Properties predicted by machine learning:

When monoclinic WP4 (space group P2_1/c, monoclinic) is calculated with ML-DFT (r2SCAN), the elastic constant (C44) is 118.9 GPa.
When trigonal La2PBr2 (space group P-3m1, trigonal) is calculated with ML-r²SCAN+rVV10, the elastic constant (C44) is 11.3 GPa.
We ran ML-DFT (r2SCAN) on tetragonal LaSc2HfP4 (space group P4/nmm, tetragonal) and found that its elastic constant (C44) is 54.7 GPa.
When Sr2Ca2Au3 (space group R-3m) is calculated with ML-DFT (r2SCAN), the elastic constant (C44) is 15.6 GPa.
When orthorhombic LiPrSn2 (space group Cmcm, orthorhombic) is calculated with ML-DFT (r2SCAN), the elastic constant (C44) is 33.9 GPa.
When trigonal Mn2Ir7 (space group P-3m1, trigonal) is calculated with ML-DFT (r2SCAN), the elastic constant (C44) is 162.5 GPa.
We ran ML-DFT (r2SCAN) on Y15Ta3Nb2O35 (space group P21/m) and found that its elastic constant (C44) is 79.7 GPa.
We ran ML-DFT (r2SCAN) on orthorhombic La2YAg5 (space group Cmme, orthorhombic) and found that its elastic constant (C44) is 18.2 GPa.
When Sr6ZnCdO2 (space group Pm-3m) is calculated with ML-r²SCAN+rVV10, the elastic constant (C44) is 24.5 GPa.
When orthorhombic NaCa2GaGe2 (space group Pnma, orthorhombic) is calculated with ML-DFT (r2SCAN), the elastic constant (C44) is 34.0 GPa.
We ran ML-DFT (r2SCAN) on Nb8Co3Pd (space group P4/mmm) and found that its elastic constant (C44) is 58.8 GPa.
When hexagonal Mg8CuSn6Mo (space group P-6, hexagonal) is calculated with ML-DFT (r2SCAN), the elastic constant (C44) is 19.4 GPa.